Task: estimate the ML-r2SCAN+SOC result for NaCsSr2Cl6 (space group R3).
Answer: CB spin splitting 0.0 meV

Q: What does ML-r2SCAN+SOC give for AlIn4TeAs3Se6 (space group P-1)?
A: The CB spin splitting is 0.0 meV.

Task: estimate the ML-r2SCAN+SOC result for LiAgH6Se2S2 (space group Cmm2).
Answer: CB spin splitting 0.1 meV

Task: estimate the ML-r2SCAN+SOC result for Pb4H14Cl4O2Sn (space group P2_1/c).
Answer: CB spin splitting 0.0 meV

Q: What does ML-r2SCAN+SOC give for Ba3BiAlS6 (space group P21/c)?
A: The CB spin splitting is 0.0 meV.

Q: What does ML-r2SCAN+SOC give for CdRhS2Br (space group C2/m)?
A: The CB spin splitting is 0.0 meV.

Task: estimate the ML-r2SCAN+SOC result for SrCa2P2 (space group P-3m1).
Answer: CB spin splitting 0.0 meV

Task: estimate the ML-r2SCAN+SOC result for Ca5CdSi6SnO20 (space group Imma).
Answer: CB spin splitting 0.0 meV

Task: estimate the ML-r2SCAN+SOC result for C20H32Cl9Tl3P4 (space group P1).
Answer: CB spin splitting 11.1 meV

Task: estimate the ML-r2SCAN+SOC result for CaBi3Ge3Sb5O24 (space group P3).
Answer: CB spin splitting 15.1 meV

Q: What does ML-r2SCAN+SOC give for Cd4Ta2O9 (space group P-3c1)?
A: The CB spin splitting is 0.0 meV.

Task: estimate the ML-r2SCAN+SOC result for Na3Sr6P5 (space group I-42d).
Answer: CB spin splitting 0.0 meV

Q: What does ML-r2SCAN+SOC give for RbMgH3 (space group Pm-3m)?
A: The CB spin splitting is 0.0 meV.

Task: estimate the ML-r2SCAN+SOC result for C22H14Br2F4N6O2Co (space group C2).
Answer: CB spin splitting 0.1 meV

Task: estimate the ML-r2SCAN+SOC result for Rb5VTe4Br2 (space group Amm2).
Answer: CB spin splitting 0.1 meV

Q: What does ML-r2SCAN+SOC give for CsRb4Sr2YCl12 (space group P2_1)?
A: The CB spin splitting is 0.0 meV.

Q: What does ML-r2SCAN+SOC give for Li2ThSb2 (space group P-3m1)?
A: The CB spin splitting is 0.0 meV.

Q: What does ML-r2SCAN+SOC give for Cs2RbNa2ReO6 (space group C2/m)?
A: The CB spin splitting is 0.0 meV.

Q: What does ML-r2SCAN+SOC give for C12H12N4As3 (space group P-1)?
A: The CB spin splitting is 0.0 meV.

Task: estimate the ML-r2SCAN+SOC result for K4ZrSnHg2Se8 (space group P2_1/c).
Answer: CB spin splitting 0.0 meV

Task: estimate the ML-r2SCAN+SOC result for ZnSeO4 (space group F-43m).
Answer: CB spin splitting 0.0 meV

Task: estimate the ML-r2SCAN+SOC result for Ca2GeP2 (space group P2_1/c).
Answer: CB spin splitting 0.0 meV

Task: estimate the ML-r2SCAN+SOC result for CsBO2Br5 (space group C2/c).
Answer: CB spin splitting 0.0 meV

Task: estimate the ML-r2SCAN+SOC result for K2Ba3Ge2Mo3O16 (space group R-3m).
Answer: CB spin splitting 0.0 meV

Q: What does ML-r2SCAN+SOC give for SiGe3Ir2O12 (space group R-3)?
A: The CB spin splitting is 0.0 meV.

Q: What does ML-r2SCAN+SOC give for Zr3MoN6 (space group R3)?
A: The CB spin splitting is 7.5 meV.

Task: estimate the ML-r2SCAN+SOC result for NH4Li(H2AsO4)2 (space group P2_1/c).
Answer: CB spin splitting 0.0 meV

Task: estimate the ML-r2SCAN+SOC result for Tl3InBr3Cl3 (space group C2/m).
Answer: CB spin splitting 0.0 meV

Task: estimate the ML-r2SCAN+SOC result for C12H10IrKN10 (space group C2/c).
Answer: CB spin splitting 0.0 meV

Task: estimate the ML-r2SCAN+SOC result for RaV2O6 (space group P-31m).
Answer: CB spin splitting 0.0 meV

Q: What does ML-r2SCAN+SOC give for Na5AgP6O18 (space group P1)?
A: The CB spin splitting is 0.0 meV.

Task: estimate the ML-r2SCAN+SOC result for Sr2B3MoAsO12 (space group R3c).
Answer: CB spin splitting 0.1 meV